ML estimates for real and hypothetical materials.

tetragonal Ba4PbSe5 (I4)
functional: ML-HSE
estimated band gap: 2.9 eV

rhombohedral PdAu2Pb2 (R-3m)
functional: ML-HSE
estimated band gap: 0.0 eV

CoIn2N (R3m)
functional: ML-HSE
estimated band gap: 0.0 eV

hexagonal NaCa4F10 (P6/m)
functional: ML-HSE
estimated band gap: 0.5 eV